{"formula": "non-crystalline Zr–Ca–O–N (31.8 at.% Zr, 8.4 at.% Ca, 35.3 at.% O and 24.5 at.% N)", "xc": "ML-r2SCAN+rVV10", "remark": "a learned potential made the glass", "formation energy [eV/atom]": -2.74}